{"formula": "CuH4P2S4", "sg": "Pbca, #61", "xc": "ML-HSE06", "predicted bandgap energy [eV]": 2.65}
{"formula": "Fe2GeNi3 (10-12)", "sg": "P-3m1, #164", "xc": "ML-r2SCAN", "WF [eV]": 4.78}
{"formula": "Cu2TiSe3", "sg": "C2/m", "case": "Ti on Cu's site, in the growth that favours it most", "xc": "ML-r2SCAN with HSE06 band edges", "remark": "further charges may be stable", "formation energy ΔEf with the Fermi level at the center of the bandgap [eV]": 1.05}
{"formula": "cubic KBr(100)/orthorhombic Cu3PSe4(010) interface", "xc": "ML-r2SCAN+rVV10 with HSE06 band edges", "ΔEv (KBr relative to Cu3PSe4) [eV]": -1.87}